Values estimated by a neural network for known or invented materials.

Sr₆ZrSi₆C₃O₁₄ (space group Pmc2₁, orthorhombic) by ML-r²SCAN => κ_L (avg., isotopically pure, 300 K, r2SCAN-BTE) 1.84 W/(m·K)
LaTlGa₆Sn₄S₁₆ (space group P2₁/m, monoclinic), at 300 K by ML-r²SCAN => κ_lat without phonon-isotope scattering 0.56 W/(m·K)